1. Co-Pt compound Co2Pt3 in R-3m, rhombohedral: ML-r²SCAN free-carrier plasma frequency 6.78 eV
2. Mg-Zn-Al compound Mg6Zn5Al in Cmmm, orthorhombic: ML-r²SCAN free-carrier plasma frequency 8.24 eV
3. Zr-Pd-Pt-Al compound ZrPdPtAl in F-43m, cubic: ML-r²SCAN plasma energy ħω_p (r2SCAN) 5.01 eV
4. Na2La3Mg2Co9Pb4 in P4/nmm: ML-r²SCAN free-carrier plasma frequency 2.32 eV
5. titanium manganese selenide (Ti6MnSe2) in P-62m, hexagonal: ML-r²SCAN free-carrier plasma frequency 2.43 eV
6. Ca-Ag-In compound CaAg5In2 in Immm, orthorhombic: ML-r²SCAN free-carrier plasma frequency 5.82 eV
7. Hf-Ti-Ag-Bi compound Hf15Ti15Ag2Bi8 in Pm-3m, cubic: ML-r²SCAN free-carrier plasma frequency 2.09 eV
8. TiAlPdAg in F-43m: ML-r²SCAN free-carrier plasma frequency 3.37 eV
9. Hf6C3Se2S in P63/mcm: ML-r²SCAN, from the Fermi surface mean intraband plasma frequency 2.77 eV
10. Hf3Ta3N8 in P-6: ML-r²SCAN free-carrier plasma frequency 2.34 eV
11. Cu4PdAu in P2/m: ML-r²SCAN free-carrier plasma frequency 6.83 eV
12. Hf3VCu2 in P4mm: ML-r²SCAN free-carrier plasma frequency 2.79 eV